ML-r²SCAN+rVV10 predicts that the (331) surface of TiRhSb (F-43m) has an ionization potential of 4.32 eV.

ML-r²SCAN+rVV10 gives the hexagonal ordered MgTe0.5Se0.5 (20-21) surface (#187) an ionization potential of 5.20 eV.

ML-DFT (r2SCAN) predicts that the (011) surface of Cs3Ga3OSe4S (P21/c) has an ionization potential of 4.38 eV.

ML-DFT (r2SCAN) gives the langasite-type Al3Ca3NbO14Si2 (10-10) surface an ionization potential of 6.79 eV.

ML-DFT (r2SCAN) gives the monoclinic aluminum orthoborate (001) surface (#14) an ionization potential of 7.57 eV.

ML-DFT (r2SCAN) predicts that the (011) surface of Mg3Ag6H4Cl8 (P21/m) has an ionization potential of 6.18 eV.

ML-r²SCAN+rVV10 gives the triclinic Cl5CuNd6O13W2 (100) surface (#2) (remark: 4f levels left out) an ionization potential of 5.18 eV.

ML-r²SCAN+rVV10 gives the monoclinic Ba3CaSr2Te6 (201) surface (#12) an ionization potential of 4.50 eV.

ML-r²SCAN+rVV10 predicts that the (310) surface of Si2BC2P (Cmc21) has an ionization potential of 5.45 eV.

ML-r²SCAN+rVV10 gives the triclinic Ba2KO12Sb3Zn2 (101) surface (#1) an ionization potential of 5.27 eV.

ML-r²SCAN+rVV10 predicts that the cubic Ca6MoO8 (110) surface (#225) has an ionization potential of 2.53 eV.

ML-r²SCAN+rVV10 predicts that the orthorhombic Cs4Gd2O5 (021) surface (#63) has an ionization potential of 2.25 eV.